Surrogate-model predictions for materials that may not exist (not calculations):

Within ML-r²SCAN, a neutral vacant O site in Si3As2O9 (I-43m, No. 217) (oxygen-rich environment) is found to have a defect formation enthalpy ΔHf of 4.18 eV.

Within ML-r²SCAN, (La,Lu)Ox-inserted amorphous SiO2/HfO2 at a cation dose of 3.6×10¹⁴ cm⁻² (50% La, 50% Lu) (remark: a learned potential made the glass; this method failed a lab check; the HfO2 is largely crystalline) is found to have a threshold voltage shift of -0.449 V.

Within ML-r2SCAN+rVV10, FrTeBiBr6 (P312, No. 149) is found to have a hole effective mass mh* of 12.6 m_0.

Within ML-HSE, a vacant Zn site in Na4Sr3ZnSn3As8 (P-43m, No. 215) (remark: further charges may be stable) is found to have a (+/0) CTL above the VBM of 0.16 eV.